At the ML-r2SCAN+rVV10 level, Cu2O (110) (Pn-3m) deposited on WC (11-20) (P-6m2) (remark: this method failed a lab check) shows a W_sep of 3.4 J/m2.

According to ML-r2SCAN+rVV10, TiSi2 (001) (Fddd) deposited on TaIr3 (100) (Pm-3m) (remark: this method failed a lab check) has a W_sep of 5.7 J/m2.

At the ML-r2SCAN+rVV10 level, TiO2 (110) (P4_2/mnm) deposited on KAs (001) (P2_12_12_1) (remark: this method failed a lab check) shows a W_sep of 0.7 J/m2.

According to ML-r2SCAN+rVV10, Pm-3m YB6(110) on P-62m NaO(10-10) (remark: this method failed a lab check) has a W_sep of 3.5 J/m2.